ML estimates for materials that may not exist:

We ran ML-r²SCAN+rVV10 on amorphous zirconium yttrium oxide (Y/(Zr+Y) = 0.32) (remark: a learned potential made the glass) and found that its formation energy is -3.74 eV/atom. When amorphous Ge66La25Y9 oxynitride with 43% N is calculated with ML-r²SCAN+rVV10 (remark: a learned potential made the glass), the formation energy is -1.74 eV/atom. When amorphous Ge-Ti-O (cation ratio Ge:Ti = 54:46) is calculated with ML-r²SCAN+rVV10 (remark: a learned potential made the glass), the formation energy is -2.42 eV/atom. When amorphous Se-Ag-Ga (6 at.% Ag and 5 at.% Ga, balance Se) is calculated with ML-r²SCAN+rVV10 (remark: a learned potential made the glass), the formation energy is 0.02 eV/atom.